Surrogate-model predictions

{"formula": "Cmcm ZrSi2(021) on Fm-3m Al(111)", "xc": "estimated r2SCAN+rVV10", "work of separation [J m⁻²]": 2}
{"formula": "Fm-3m Pt(111) on Fm-3m PbF2(111)", "xc": "estimated r2SCAN+rVV10", "remark": "this method failed a lab check: work of separation", "work of separation [J m⁻²]": 0.8}